Predictions of a model fitted to DFT for real and hypothetical materials.

Formula	Symmetry	Method	Estimated energy band gap [eV]
CaInF5	C2/c, monoclinic	ML-DFT (r2SCAN)	5.8